Machine-learning estimates, not calculations

P41212 Ti5Si4(001) on Pm-3m Ca3BiN(110) by ML-r2SCAN+rVV10 (remark: this method failed a lab check: work of separation) -> work per unit area to separate the interface into two free surfaces 1.99 J m-2
Fm-3m Ag(110) on Im-3m Li(111) by ML-r2SCAN+rVV10 -> work per unit area to separate the interface into two free surfaces 1.98 J m-2
β-Ta2N(10-10)/D022 NbGa3(112) interface by ML-r2SCAN+rVV10 -> work per unit area to separate the interface into two free surfaces 3.64 J m-2
bcc Na(110)/cubic Ta3Al2C(110) interface by ML-r2SCAN+rVV10 -> work per unit area to separate the interface into two free surfaces 1.36 J m-2
Rh(001) on ZnO(11−20) (wurtzite structure) by ML-r2SCAN+rVV10 (remark: this method failed a lab check: a work of adhesion's change between two substrates) -> reversible work per unit area to separate the interface into two free surfaces 1.84 J m-2
orthorhombic MoP2(111)/tetragonal TiAl(110) interface by ML-r2SCAN+rVV10 -> work per unit area to separate the interface into two free surfaces 3.21 J m-2
rock-salt InTe(110)/orthorhombic Ba3P4(100) interface by ML-r2SCAN+rVV10 (remark: this method failed a lab check: work of separation) -> work per unit area to separate the interface into two free surfaces 0.95 J m-2
Fd-3m YIr2(110) on Pm-3m SrTiO3(110) by ML-r2SCAN+rVV10 (remark: this method failed a lab check: work of separation) -> work per unit area to separate the interface into two free surfaces 1.9 J m-2
cubic HfRu(100)/tetragonal CoSn2(101) interface by ML-r2SCAN+rVV10 -> work per unit area to separate the interface into two free surfaces 3.54 J m-2
fcc Ag(100)/tetragonal CoSn2(100) interface by ML-r2SCAN+rVV10 -> work per unit area to separate the interface into two free surfaces 1.61 J m-2
hexagonal AuSn(10-10)/fcc Pd(110) interface by ML-r2SCAN+rVV10 -> work per unit area to separate the interface into two free surfaces 3.26 J m-2
Pd(001) on VSi2(0001) (C40 structure) by ML-r2SCAN+rVV10 (remark: this method has passed no lab check, and failed one on pairs that react) -> reversible work per unit area to separate the interface into two free surfaces 4.54 J m-2
trigonal CaCd2Sb2(0001)/trigonal Ac2O3(0001) interface by ML-r2SCAN+rVV10 -> work per unit area to separate the interface into two free surfaces 0.78 J m-2
bcc Mo(110)/L12 HfIr3(100) interface by ML-r2SCAN+rVV10 -> work per unit area to separate the interface into two free surfaces 6.11 J m-2
orthorhombic TiSi(110)/CsCl-type NdZn(100) interface by ML-r2SCAN+rVV10 -> work per unit area to separate the interface into two free surfaces 2.57 J m-2
cubic ScPt(111)/cubic KMgF3(100) interface by ML-r2SCAN+rVV10 (remark: this method failed a lab check: work of separation) -> work per unit area to separate the interface into two free surfaces 1.1 J m-2
P-6m2 MoP(0001) on Fd-3m NdMg2(100) by ML-r2SCAN+rVV10 -> work per unit area to separate the interface into two free surfaces 3.2 J m-2
hcp Os(10-10)/orthorhombic VB(010) interface by ML-r2SCAN+rVV10 -> work per unit area to separate the interface into two free surfaces 6 J m-2
Fm-3m KCl(110) on P2/c InTaO4(110) by ML-r2SCAN+rVV10 -> work per unit area to separate the interface into two free surfaces 0.55 J m-2
P6/mmm TaB2(10-11) on Fm-3m Ag(100) by ML-r2SCAN+rVV10 -> work per unit area to separate the interface into two free surfaces 2.17 J m-2
MAX-phase Zr2InN(0001)/orthorhombic BaMgF4(010) interface by ML-r2SCAN+rVV10 (remark: this method failed a lab check: work of separation) -> work per unit area to separate the interface into two free surfaces 0.48 J m-2
TiSi2(111) [Fddd]/tetragonal Zr2Si(001) interface by ML-r2SCAN+rVV10 -> work per unit area to separate the interface into two free surfaces 3.68 J m-2
hexagonal Sr(0001)/orthorhombic PtGe(011) interface by ML-r2SCAN+rVV10 -> work per unit area to separate the interface into two free surfaces 2.21 J m-2
tetragonal SrNb4O6(001)/cubic YPd3(111) interface by ML-r2SCAN+rVV10 -> work per unit area to separate the interface into two free surfaces 1.53 J m-2
Cmcm YGe3(010) on Cm InGa3N4(010) [wurtzite (11-20)] by ML-r2SCAN+rVV10 (remark: this method failed a lab check: work of separation) -> work per unit area to separate the interface into two free surfaces 2.73 J m-2
trigonal Pr2O2S(0001)/hexagonal Al5C3N(0001) interface by ML-r2SCAN+rVV10 -> work per unit area to separate the interface into two free surfaces 0.78 J m-2
Fm-3m Rh(100) on Fm-3m Pd(100) by ML-r2SCAN+rVV10 -> work per unit area to separate the interface into two free surfaces 5.11 J m-2
orthorhombic PtGe(001)/anti-ThCr2Si2-type Gd2BiO2(001) interface by ML-r2SCAN+rVV10 -> work per unit area to separate the interface into two free surfaces 2.38 J m-2
cubic TlBr(110)/half-Heusler LiZnP(110) interface by ML-r2SCAN+rVV10 -> work per unit area to separate the interface into two free surfaces 0.81 J m-2
fcc Rh(110)/β-BaCu4S3(010) interface by ML-r2SCAN+rVV10 (remark: this method failed a lab check: work of separation) -> work per unit area to separate the interface into two free surfaces 1.81 J m-2
orthorhombic BiInO3(100)/cubic CdS(110) interface by ML-r2SCAN+rVV10 -> work per unit area to separate the interface into two free surfaces 1.01 J m-2
tetragonal CuAlSe2(101)/monoclinic TiS3(001) interface by ML-r2SCAN+rVV10 -> work per unit area to separate the interface into two free surfaces 0.28 J m-2